* Ta5Ir3 (P4/mmm, #123): ML-r2SCAN maximum plasma frequency 5.63 eV
* Ca2Pd4Zn3Sn (P-4m2, #115): ML-r2SCAN ε2^inter(0.5 eV) 93